Estimates from a network trained on simulations (not first-principles results)

Within ML-r2SCAN+rVV10, a-SiLaAlON (33.2 at.% Si, 4.9 at.% La, 2.4 at.% Al, 23.8 at.% O and 35.7 at.% N) (remark: a learned potential made the glass) is found to have a ρ of 3.43 g/cm3.
amorphous Ge8P7Te85 was studied in ML-r2SCAN+rVV10 (remark: a learned potential made the glass), where its ρ equals 5.48 g/cm3.
amorphous phosphorus silicon magnesium oxide (Si/(P+Si+Mg) = 0.25, Mg/(P+Si+Mg) = 0.16) was studied in ML-r2SCAN+rVV10 (remark: a learned potential made the glass), where its ρ equals 2.48 g/cm3.
Within ML-r2SCAN+rVV10, amorphous Ge45Te27S28 (remark: a learned potential made the glass) is found to have a ρ of 4.54 g/cm3.
Sn-Sb metallic glass (22 at.% Sb, balance Sn) was studied in ML-r2SCAN+rVV10 (remark: a learned potential made the glass), where its ρ equals 6.08 g/cm3.
Within ML-r2SCAN+rVV10, amorphous silicon boron potassium oxide (B/(Si+B+K) = 0.22, K/(Si+B+K) = 0.11) (remark: a learned potential made the glass) is found to have a ρ of 2.15 g/cm3.
Within ML-r2SCAN+rVV10, a-Se-As-S (3 at.% As and 2 at.% S, balance Se) (remark: a learned potential made the glass) is found to have a ρ of 4.15 g/cm3.
amorphous Si61Nb22B17 oxynitride with 49% N was studied in ML-r2SCAN+rVV10 (remark: a learned potential made the glass), where its ρ equals 3.26 g/cm3.
amorphous Mo74Hf14Al12 oxide was studied in ML-r2SCAN+rVV10 (remark: a learned potential made the glass), where its ρ equals 4.97 g/cm3.
Within ML-r²SCAN, Co-B-Ni metallic glass (18 at.% B and 13 at.% Ni, balance Co) (remark: a learned potential made the glass) is found to have a ρ of 8.45 g/cm3.
amorphous Mo63Y37 was studied in ML-r²SCAN (remark: a learned potential made the glass), where its ρ equals 7.17 g/cm3.
amorphous Si65Te35 was studied in ML-r2SCAN+rVV10 (remark: a learned potential made the glass), where its ρ equals 3.76 g/cm3.
Within ML-r2SCAN+rVV10, a-BiSiON (29.7 at.% Bi, 13.3 at.% Si, 28.5 at.% O and 28.5 at.% N) (remark: a learned potential made the glass) is found to have a ρ of 6.94 g/cm3.
a-Se-Ge-S (47 at.% Ge and 3 at.% S, balance Se) was studied in ML-r2SCAN+rVV10 (remark: a learned potential made the glass), where its ρ equals 4.63 g/cm3.
a-Ge-Te-Se-Sb (17 at.% Te, 15 at.% Se and 9 at.% Sb, balance Ge) was studied in ML-r2SCAN+rVV10 (remark: a learned potential made the glass), where its ρ equals 5.30 g/cm3.
Within ML-r2SCAN+rVV10, a-Hf-Si-O (cation ratio Hf:Si = 71:29) (remark: a learned potential made the glass) is found to have a ρ of 7.28 g/cm3.
Within ML-r2SCAN+rVV10, amorphous tantalum zirconium silicon oxide (Ta0.85Zr0.13Si0.02O2.425) (remark: a learned potential made the glass) is found to have a ρ of 7.21 g/cm3.
Within ML-r2SCAN+rVV10, a-PAlSiON (18.9 at.% P, 8.6 at.% Al, 5.6 at.% Si, 57.5 at.% O and 9.4 at.% N) (remark: a learned potential made the glass) is found to have a ρ of 2.56 g/cm3.
amorphous In51Al39B10 oxide was studied in ML-r2SCAN+rVV10 (remark: a learned potential made the glass), where its ρ equals 5.17 g/cm3.
amorphous As96In4 oxide was studied in ML-r2SCAN+rVV10 (remark: a learned potential made the glass), where its ρ equals 4.15 g/cm3.
Within ML-r²SCAN, Fe-B-Si metallic glass (8 at.% B and 7 at.% Si, balance Fe) (remark: a learned potential made the glass) is found to have a ρ of 7.30 g/cm3.
amorphous Fe84P13Al3 oxide was studied in ML-r2SCAN+rVV10 (remark: a learned potential made the glass), where its ρ equals 4.53 g/cm3.
Within ML-r²SCAN, Ni-Si-B metallic glass (23 at.% Si and 12 at.% B, balance Ni) (remark: a learned potential made the glass) is found to have a ρ of 7.39 g/cm3.
amorphous hafnium silicon scandium oxide (Si/(Hf+Si+Sc) = 0.23, Sc/(Hf+Si+Sc) = 0.12) was studied in ML-r2SCAN+rVV10 (remark: a learned potential made the glass), where its ρ equals 7.20 g/cm3.